Machine-learning estimates, not calculations

Crystal; Theory; Remark; Work of separation [J/m²]
body-centered cubic W(110)/marcasite-type OsSb2(110) interface; ML-estimated r²SCAN+rVV10; this method failed a lab check: work of separation; 2.75
cubic Co3O4(110)/rhombohedral NaInS2(10-14) interface; ML-estimated r²SCAN+rVV10; -; 1.13